At the ML-r2SCAN meta-GGA level, Sc4S in R-3m shows a predicted band gap Eg of 0.00 eV.
At the ML-r2SCAN+rVV10 level, Sr2CdAsP in Cmc21 shows a predicted band gap Eg of 1.14 eV.
At the ML-r2SCAN+rVV10 level, EuZn5Sb4 in P-3m1 shows a predicted band gap Eg of 0.00 eV.
According to ML-r2SCAN+rVV10, C20H30MnAs16O4Se2 in P-1 has a predicted band gap Eg of 1.17 eV.
At the ML-r2SCAN meta-GGA level, Ca2Ag9Zn3 in C222 shows a predicted band gap Eg of 0.00 eV.
According to ML-r2SCAN meta-GGA, Sr2Cu4SbAs3 in C2221 has a predicted band gap Eg of 0.00 eV.
At the ML-r2SCAN meta-GGA level, MnRhTl in I-4m2 shows a predicted band gap Eg of 0.00 eV.
At the ML-r2SCAN+rVV10 level, Sr8Ta18As7S in I-4 shows a predicted band gap Eg of 0.00 eV.